Estimates for ideal, clean interfaces

Calculations on a F4̄3m GaN(110)/Cmcm TlI(010) stack with surrogate r2SCAN+rVV10 yield an ideal work of separation (W_sep) of 0.61 J/m^2.